Crystal & Symmetry & Case & Functional & Remark & Result \\
\hline
Cs$_{3}$Ba$_{2}$PaS$_{6}$ & C2/c, #15 & - & ML-HSE & - & estimated least direct gap 3.32 eV \\
La$_{4}$ScS$_{5}$ & Im-3m, #229 & - & ML-r²SCAN & - & interband ε2 (1 eV) 3.08 \\
ThGeB & P2$_{1}$/m, #11 & - & ML-r²SCAN & - & lowest plasma frequency 2.34 eV \\
Mg2LuSbO6 & P1 & - & ML-r²SCAN+U & - & estimated least direct gap slope with log volume -6.52 eV \\
CoOBr & Pmmn, #59 & - & ML-r²SCAN+rVV10 & - & hole mass (along c) 8.3 m_e \\
ScNbO4 & I41/a & interstitial O, in the growth that favours it most & ML-r²SCAN with HSE06 band edges & further charges may be stable & formation energy with Fermi level at valence band top (charge 0) 2.91 eV \\
Al$_{3}$MoW$_{4}$O$_{18}$ & Pc, #7 & - & ML-r²SCAN+U & - & distance to the next valence band of its spin 0.012 eV \\
CaPt$_{6}$Ge$_{4}$ & P-6m2, #187 & - & ML-r²SCAN & - & permittivity at 633 nm (ε1) 2.6 \\